Estimated by a model fitted to DFT

| Compound | Symmetry | System | Functional | Remark | Result |
|---|---|---|---|---|---|
| 4H-SiC | - | C-Li pair (C_{Si}–Li_{C}) | ML-estimated HSE06 hybrid DFT | shallow levels aren't counted | charge-state transition level (-/0) referenced to the VBM 1.66 eV |
| zircon-type ZrSiO₄ | - | Ca-Sc pair (Ca_{Si}–Sc_{Si}) | ML-predicted HSE06 hybrid DFT | shallow levels aren't counted | charge-state transition level (3-/2-) referenced to the VBM 2.27 eV |
| 2H-WS₂ | P6₃/mmc | Hf-Mo pair (Hf_{W}–Mo_{W}) | ML-estimated HSE06 hybrid DFT | shallow levels aren't counted | charge-state transition level (-/0) referenced to the VBM 0.17 eV |
| monoclinic HfO₂ | - | N-Sn pair (N_{O}–Sn_{Hf}) | estimated HSE06 hybrid DFT | shallow levels aren't counted | charge-state transition level (-/2+) referenced to the VBM 1.74 eV |
| wurtzite ZnO | - | C-Mn pair (C_{O}–Mn_{Zn}) | ML-estimated HSE06 hybrid DFT | shallow levels aren't counted | charge-state transition level (0/+) referenced to the VBM 1.27 eV |
| α-Al2O3 | R-3c | Na on Al's site next to interstitial H | ML-HSE06 hybrid DFT | shallow levels aren't counted | charge-state transition level (+/2+) referenced to the VBM 0.28 eV |
| wurtzite GaN | P6₃mc | Fe-Co pair (Fe_{Ga}–Coᵢ) | surrogate HSE06 hybrid DFT | shallow levels aren't counted | charge-state transition level (0/+) referenced to the VBM 2.16 eV |
| 2H-MoS₂ | P6₃/mmc | Ge-C pair (Ge_{Mo}–Cᵢ) | surrogate HSE06 hybrid DFT | shallow levels aren't counted | charge-state transition level (-/0) referenced to the VBM 1.33 eV |
| 2H-WSe₂ | - | Na-Ta pair (Na_{W}–Ta_{W}) | estimated HSE06 hybrid DFT | shallow levels aren't counted | charge-state transition level (0/+) referenced to the VBM 0.07 eV |
| ordered Hf₀.₅Zr₀.₅O₂ | Pc | Ge-S pair (Ge_{Zr}–S_{O}), compositionally ordered alloy | estimated HSE06 hybrid DFT | shallow levels aren't counted | charge-state transition level (4+/6+) referenced to the VBM 1.03 eV |
| diamond-cubic Ge | - | Bi-Mn pair (Bi_{Ge}–Mnᵢ) | surrogate HSE06 hybrid DFT | shallow levels aren't counted | charge-state transition level (0/+) referenced to the VBM 0.64 eV |
| HfSiO4 | I41/amd | Hf on O's site next to interstitial Co | ML-estimated HSE06 hybrid DFT | shallow levels aren't counted | charge-state transition level (3-/2-) referenced to the VBM 6.78 eV |
| sinoite (Si₂N₂O) | - | Cd-Ti pair (Cd_{Si}–Ti_{Si}) | surrogate HSE06 hybrid DFT | shallow levels aren't counted | charge-state transition level (3-/2-) referenced to the VBM 5.9 eV |
| h-BN | - | Al-Zr pair (Al_{B}–Zr_{B}) | surrogate HSE06 hybrid DFT | shallow levels aren't counted | charge-state transition level (-/0) referenced to the VBM 4.14 eV |
| β-Si3N4 | P63/m | P on N's site next to interstitial vanadium (V, which isn't a vacancy) | surrogate HSE06 hybrid DFT | shallow levels aren't counted | charge-state transition level (3-/2-) referenced to the VBM 5.69 eV |
| wurtzite AlN | P6₃mc | Nb-Sn pair (Nb_{Al}–Sn_{Al}) | estimated HSE06 hybrid DFT | shallow levels aren't counted | charge-state transition level (2+/3+) referenced to the VBM 2.42 eV |